Estimated by a model fitted to DFT

At the ML-estimated r2SCAN+rVV10 level, the β-Co(111)/TbMg(100) interface shows a work of separation W_sep of 3.3 J/m².